Estimates for ideal, clean interfaces

Compound	Theory	Remark	Result
Sr(001) on ZrSiO4(100) (zircon structure)	ML-estimated r2SCAN+rVV10	this method failed a lab check: a work of adhesion's change between two substrates	work of separation (WoS) 1 J/m^2
MgF$_{2}$(101)/BaMoO$_{4}$(101) stack	ML-estimated r2SCAN+rVV10	-	work of interfacial separation 0.7 J/m^2